Estimates from a network trained on simulations for real and hypothetical materials (not calculations):

## fcc Pt, dilute Au solute
ML-DFT-r2SCAN results
ΔH_sol (elemental solute reference): 0.22 eV

## MoH2ClF (space group P21), (10-2) surface
ML-r²SCAN+rVV10 results
γ_surf: 0.27 J m⁻²

## K3Al2GaTe6O24 (space group P2/c, No. 13)
ML-r²SCAN+rVV10 results
modulus of rigidity: 64 GPa

## W52Ti48 amorphous alloy
ML-DFT-r2SCAN results
remark: a learned potential made the glass; the modulus is about 15% above a fully relaxed glass's
modulus of elasticity: 135 GPa

## a-Y0.77Al0.23O0.462N0.692
ML-r²SCAN+rVV10 results
remark: a learned potential made the glass
formation energy: -2.39 eV per atom

## NbPd3 contact to AlP(001)
ML-r²SCAN with HSE06 band edges results
remark: this method failed a lab check
electron barrier height: 0.76 eV

## amorphous 36.1In2O3–49SiO2–15ZrO2 (mol%)
ML-r²SCAN+rVV10 results
remark: a learned potential made the glass
modulus of elasticity: 93 GPa

## Pbcn V2C(010) on I4/mmm WSi2(001)
ML-r²SCAN+rVV10 results
remark: this method failed a lab check
W_sep: 4.74 J m⁻²

## a-Si0.8Y0.2O1.16N0.5 on a 4H-SiC substrate
ML-r²SCAN with hybrid band edges results
remark: a learned potential made the glass; this method failed a lab check
band offset CBM(Si0.8Y0.2O1.16N0.5) − CBM(4H-SiC): 1.99 eV

## Hf12AlAg2Hg6N6 (space group P-3c1, No. 165)
ML-DFT-PBEsol results
predicted energy gap: 0.00 eV

## (210) FePdGe surface (space group Pnma, No. 62)
ML-DFT-r2SCAN results
r²SCAN adsorption energy of H: -0.46 eV

## (111) TiFe2 surface (space group Fd-3m, No. 227)
ML-DFT-r2SCAN results
γ_surf: 2.71 J m⁻²

## Zn2TiTa2O8 (space group Pmn21, No. 31)
ML-r²SCAN+U results
predicted energy gap: 0.92 eV

## (001) Ca5FeHf6O18 surface (space group P-1, No. 2), from the bulk band edges
ML-DFT-HSE06 results
ionization energy: 4.81 eV

## a-Ge25S54Te21
ML-r²SCAN with HSE06's shift results
remark: a learned potential made the glass; this method failed a lab check
predicted optical band gap (Tauc): 1.43 eV

## CaYCuS3 (space group Pnma, No. 62), antisite S on the Cu sublattice (S(Cu))
ML-DFT-HSE06 results
remark: further charges may be stable
charge-state transition level (0/-) referenced to the VBM: 0.90 eV

## Hf3SnO8 (space group P1)
ML-DFT-r2SCAN results
bulk modulus K: 203 GPa

## a-Sb18Ge7Te75
ML-r²SCAN+rVV10 results
remark: a learned potential made the glass
formation energy: 0.05 eV per atom

## Zr4TlB7 (space group P-6m2), (10-11) surface
ML-DFT-r2SCAN results
E_vac − EF: 3.78 eV

## (0001) Sr4Sc2Ag surface (space group P-3m1, No. 164)
ML-DFT-r2SCAN results
E_vac − EF: 2.72 eV

## P21/c LaVO4(001) on I4/mmm BaO2(110), fit 3
ML-r²SCAN+rVV10 with HSE06 band edges results
band offset VBM(LaVO4) − VBM(BaO2): -2.24 eV

## CaSiO3 (space group P-1, No. 2)
ML-DFT-r2SCAN results
isotopically pure average lattice thermal conductivity at 300 K (r2SCAN, BTE): 3.6 W/m·K

## CuHgAlTe3 (space group I-42d, No. 122)
ML-DFT-r2SCAN results
heat of formation: -0.34 eV per atom

## F-43m AlAs(110) with an I-43m Pd16S7(110) overlayer
ML-r²SCAN+rVV10 results
remark: this method failed a lab check
W_sep: 1.94 J m⁻²

## BeGaAsTe (space group R3m, No. 160), Cr dopant on a Be site (Cr(Be))
ML-DFT-HSE06 results
remark: further charges may be stable
charge-state transition level (0/-) referenced to the VBM: 1.03 eV

## bilayer CuC3NH4I
ML-r²SCAN+rVV10 results
remark: this method failed a lab check
work of separation W_sep: 0.224 J m⁻²

## Dy2Ta3Ge4 (space group Pnma, No. 62)
ML-DFT-r2SCAN results
heat of formation: -0.73 eV per atom

## Td-MoTe2/ZrSe2 monolayer contact
ML-r²SCAN+rVV10 with HSE06 band edges results
remark: this method failed a lab check
electron barrier height: 0.24 eV

## AgSbS2 (space group P21/c, No. 14), Ag self-interstitial (Ag(i)), growth conditions giving the lowest defect formation energy
ML-r²SCAN with HSE06 band edges results
remark: further charges may be stable
ΔHf (EF = E_VBM + Eg/2): 0.63 eV

## P21/m Ta2Se3(10-1) on Pnma Bi2S3(100)
ML-r²SCAN+rVV10 with HSE06 band edges results
remark: this method failed a lab check
electron barrier height: -0.01 eV

## (001) DyRuBN surface (space group P2/m, No. 10)
ML-DFT-r2SCAN results
γ_surf: 1.66 J m⁻²

## PdTe2/ZrSe2 monolayer contact
ML-r²SCAN+rVV10 results
rigid work of separation: 0.27 J m⁻²